Estimated by a model fitted to DFT

Crystal  Space group  Case  Method  Result
zinc-blende ZnSe  -  Ni_Zn with a neighbouring V_Zn [-2]  surrogate r2SCAN  rate-limiting migration barrier 1.38 eV
SiC  P63mc  W(i), q = +3, 4H  estimated HSE06  migration barrier 2.35 eV
LaAlO3  -  interstitial As carrying total charge +3, rhombohedral  ML-estimated r2SCAN  activation energy for migration 2 eV
Y2O3  -  Ni on interstitial sites, q = +1, bixbyite  surrogate r2SCAN  migration barrier 0.88 eV
ZrSiO4  I41/amd  Al_i carrying total charge +1, zircon-type  ML-predicted r2SCAN  activation energy for migration 1.38 eV
ZnO  -  diffusing N interstitials carrying total charge +3, wurtzite  ML-r2SCAN  kinetic barrier to long-range diffusion 1.42 eV
WC-type TaN  -  Li(Ta) diffusing via V(Ta)  surrogate r2SCAN  migration enthalpy 2.95 eV
WS2  -  In interstitial with charge +1, bulk 2H  surrogate r2SCAN  migration energy 1.32 eV